{"compound": "B8As7P", "space_group": "F-43m, #216", "method": "ML-GW (G0W0@HSE06)", "estimated band gap E_g [eV]": 2.1}
{"compound": "Li4SbTiO6", "space_group": "C2", "method": "ML-HSE06", "estimated band gap E_g [eV]": 2.0}
{"compound": "ordered MgTe0.8S0.2", "space_group": "I-4m2, #119", "method": "ML-HSE06", "estimated band gap E_g [eV]": 3.0}
{"compound": "barium silver scandium oxide BaAgScO3", "space_group": "Cmcm, #63", "method": "ML-DD-r2SCANH with spin-orbit coupling", "estimated band gap E_g [eV]": 4.1}
{"compound": "PdS6I2", "space_group": "P-1", "method": "ML-HSE06", "estimated band gap E_g [eV]": 1.8}
{"compound": "Zr7GeO16", "space_group": "P1, #1", "method": "ML-HSE06", "estimated band gap E_g [eV]": 5.5}
{"compound": "potassium lead aluminum oxide KPb5AlO12", "space_group": "C2/m, #12", "method": "ML-HSE06", "estimated band gap E_g [eV]": 1.8}
{"compound": "CsSr6ScH3F13", "space_group": "Pn-3m", "method": "ML-HSE06", "estimated band gap E_g [eV]": 6.1}
{"compound": "Ba3Zr2PO9", "space_group": "P1", "method": "ML-HSE06", "estimated band gap E_g [eV]": 3.1}
{"compound": "CsKCaCl4", "space_group": "P21/m", "method": "ML-HSE06", "estimated band gap E_g [eV]": 6.4}
{"compound": "YV2Zn2CuAs2O14", "space_group": "Fdd2, #43", "method": "ML-HSE06", "estimated band gap E_g [eV]": 2.4}
{"compound": "lithium radium niobium oxide Li6Ra3Nb2O11", "space_group": "Pmma, #51", "method": "ML-HSE06", "estimated band gap E_g [eV]": 4.8}